Output of a DFT surrogate for materials that may not exist (not calculations).

| Formula | Space group | Theory | Remark | Result |
|---|---|---|---|---|
| Ca7Tm2Ga14Cu2O33 | P1, No. 1 | ML-r2SCAN+U and HSE06 | - | static εr 13 |
| CaZnIn4Sn2N8 | P1, No. 1 | ML-r2SCANh | without LO-TO splitting | maximum zone-center phonon frequency (no LO-TO splitting) 675 cm⁻¹ |